Estimates, from a fitted model

For each compound: ML-estimated band gap energy [eV]; ML-estimated mean atomic volume [Å³]; ML-estimated electronic dielectric constant; ML-estimated Debye temperature [K]; ML-estimated thermal conductivity [W/(m K)]
Y0.04Gd0.96Cl3: 5.57 24.3 3.5 220 1.32
ZnSiH2O4: 6.08 11.08 2.4 410 4.07
SmScS2.85Te0.15: 1.73 22.0 7.4 310 1.28
Ga6.5In0.5S10: 3.02 22.0 5.4 300 1.75
KInH4C4O10: 4.20 11.59 2.5 310 1.74
Ba3In2(TaO4)4 (P21/c): 3.68 13.87 4.2 360 1.50
YbMnTeS: 1.26 25.1 7.9 200 1.52
Ag3SbO4: 1.43 14.04 5.0 210 1.62